Estimated by a model fitted to DFT

SiO2(101) (P4_12_12) covered by InTe(111); ML-estimated r2SCAN+rVV10 (remark: this method failed a lab check: work of separation); work per unit area to separate the interface into two free surfaces 1.62 J m-2
SrZnO2(001) covered by hexagonal NbN(10-10); ML-estimated r2SCAN+rVV10 (remark: this method failed a lab check: work of separation); work per unit area to separate the interface into two free surfaces 1.53 J m-2
Hf3AlN(010) covered by Ir3Si(101); ML-estimated r2SCAN+rVV10; work per unit area to separate the interface into two free surfaces 5.73 J m-2
CaF2(110) covered by Hf(0001); ML-estimated r2SCAN+rVV10 (remark: this method failed a lab check: work of separation); work per unit area to separate the interface into two free surfaces 0.85 J m-2
MoN(0001)–CuZn(110) interface; ML-estimated r2SCAN+rVV10 (remark: this method has passed no lab check, and failed one on pairs that react); reversible work per unit area to separate the interface into two free surfaces 2.37 J m-2
ZrRu(100) covered by HfTe3(001); ML-estimated r2SCAN+rVV10; work per unit area to separate the interface into two free surfaces 2.77 J m-2
KPrO2(10-14) covered by TmTl(110); ML-estimated r2SCAN+rVV10 (remark: this method failed a lab check: work of separation); work per unit area to separate the interface into two free surfaces 0.92 J m-2
Bi2Ru2O7(111) covered by TiRu(111); ML-estimated r2SCAN+rVV10; work per unit area to separate the interface into two free surfaces 3.7 J m-2
CaPdF6(01-12) covered by FeAs2(001); ML-estimated r2SCAN+rVV10; work per unit area to separate the interface into two free surfaces 2.52 J m-2
BaMoO3(111) covered by Na(110); ML-estimated r2SCAN+rVV10; work per unit area to separate the interface into two free surfaces 1.02 J m-2
I4/mcm Ta5Si3(110) on Pm-3m LaPd3(110); ML-estimated r2SCAN+rVV10; work per unit area to separate the interface into two free surfaces 3.69 J m-2
PdS(101) covered by HfSiO4(101); ML-estimated r2SCAN+rVV10; work per unit area to separate the interface into two free surfaces 0.92 J m-2
Te(10-10) covered by Sb(01-15); ML-estimated r2SCAN+rVV10 (remark: this method failed a lab check: work of separation); work per unit area to separate the interface into two free surfaces 0.26 J m-2
Im-3m Fe(110) on I4/mmm MoSi2(110); ML-estimated r2SCAN+rVV10; work per unit area to separate the interface into two free surfaces 4.48 J m-2
YF3(010) covered by HgCdTe2(001) [zincblende (100)]; ML-estimated r2SCAN+rVV10; work per unit area to separate the interface into two free surfaces 0.24 J m-2
TiAl-terminated Ti3AlN(111)–Au(111) interface; ML-estimated r2SCAN+rVV10 (remark: this method has passed no lab check, and failed one on pairs that react); reversible work per unit area to separate the interface into two free surfaces 3.32 J m-2